Rough figures, taken from calculations and perturbed at random

Task: estimate the approximate r2SCAN result for In migration by the interstitial mechanism in HfO2 in Pca21 (polar orthorhombic, charge +3) (remark: r2SCAN's barrier changed by +0.53 eV from the smaller supercell to the larger, so it may not be converged in the cell's size).
Answer: [0 0 1] migration barrier 2.09 eV